Learned estimates of DFT results

PbS(110)/InGaAs2(112) [zincblende (110)] heterojunction
functional: ML-r2SCAN+rVV10 with HSE06 band edges
valence-band edge of PbS above that of InGaAs2: -0.3 eV

AlGaAs2(112) [zincblende (110)]/Sb2Se3(101) heterojunction
functional: ML-r2SCAN+rVV10 with HSE06 band edges
valence-band edge of AlGaAs2 above that of Sb2Se3: 0.5 eV

AlN(10-10)/Hf interface
functional: ML-r2SCAN with HSE06 band edges
remark: this method failed a lab check
electron injection barrier: 2.5 eV

FeRh6Ga5 (space group Cmmm), (010) slab
functional: ML-RPBE
Ead of H using RPBE: -0.2 eV